Crystal	Space group	System	Functional	Remark	Result
triclinic Ga3N3OZn	No. 1	Nd_Zn center	ML-HSE06	further charges may be stable; 4f levels left out	transition level above valence band (+1/0) 2.61 eV
monoclinic AgBr6Rb2V	No. 12	-	ML-r²SCAN+U+rVV10	without LO-TO splitting	top optical phonon 241 cm-1